These calculated values have been blurred a little, so none is exact

Calculations on Au<sub>i</sub> migration in ordered ferroelectric hafnium zirconate (1- charge state) with approximate hybrid DFT (HSE06) (remark: In r2SCAN a form with the displaced host atom further from the guest, or the host further rearranged, lies up to 0.1 eV below the lowest compact form) yield a migration barrier (along [1 0 0]) of 0.69 eV.
Calculations on Ag<sub>i</sub> migration in bixbyite yttrium sesquioxide (1+ charge state) with approximate hybrid DFT (HSE06) yield a migration barrier (in all three dimensions) of 0.23 eV.